Learned estimates of DFT results for known or invented materials (not calculations):

| Crystal | Space group | System | Method | Remark | Result |
|---|---|---|---|---|---|
| Ba4LiTi2Mn16Cr2O44 | I4/mmm | - | ML-r2SCAN+U | - | enthalpy of formation -2.25 eV atom⁻¹ |
| amorphous Zn70As16Al14 oxide | - | - | ML-r2SCAN+rVV10 | a learned potential made the glass | ΔE_form -1.86 eV atom⁻¹ |
| Sc5Hf2N7 | I4 | - | ML-r²SCAN | - | enthalpy of formation -2.16 eV atom⁻¹ |
| tetragonal AgIn₃P₂Se₂ | P-4m2 | interstitial hydrogen, in the growth environment that most promotes this defect | ML-r2SCAN+rVV10 with HSE06 band edges | further charges may be stable | formation energy with the Fermi level at midgap 1.16 eV |